Properties predicted by machine learning for possibly hypothetical materials.

When a CsPbBSe₃(100) slab (P2₁3) is calculated with ML-r2SCAN meta-GGA, the surface energy is 0.14 J m-2.